Surrogate-model predictions

WC(10-10) (P-6m2) covered by Ni3Ge(111) (Pm-3m) | surrogate r2SCAN+rVV10 | work of separation W_sep 3.76 J m-2
TaN(11-20) (P-6m2) covered by ZrRu(110) (Pm-3m) | surrogate r2SCAN+rVV10 | work of separation W_sep 3.87 J m-2
Ti3AlN(111) (Pm-3m) covered by Pd(111) (Fm-3m) | surrogate r2SCAN+rVV10 | work of separation W_sep 5.28 J m-2
R-3m PtTe(0001) on Pm-3n V3Sn(100) | surrogate r2SCAN+rVV10 | work of separation W_sep 1.95 J m-2
K2Pt(110) (Fm-3m) covered by CoSn2(101) (I4/mcm) | surrogate r2SCAN+rVV10 (remark: this method failed a lab check: work of separation) | work of separation W_sep 1.23 J m-2
P21/c Pt5Se4(001) on Pm-3m RbCaF3(100) | surrogate r2SCAN+rVV10 (remark: this method failed a lab check: work of separation) | work of separation W_sep 0.42 J m-2
HfO2(010) (Pbca) covered by Ni2In3(10-10) (P-3m1) | surrogate r2SCAN+rVV10 (remark: this method failed a lab check: work of separation) | work of separation W_sep 1.14 J m-2
PtSn2(110) (Fm-3m) covered by V3Si(110) (Pm-3n) | surrogate r2SCAN+rVV10 | work of separation W_sep 3.06 J m-2